Machine-learning estimates, not calculations

crystal	method	remark	interface separation energy [J m⁻²]
film of cubic Nb3Ge(100) on orthorhombic BaH2(100)	surrogate r2SCAN+rVV10	this method failed a lab check: work of separation	1.71
film of cubic BaSe(100) on 4H-CdBr2(0001)	surrogate r2SCAN+rVV10	-	0.26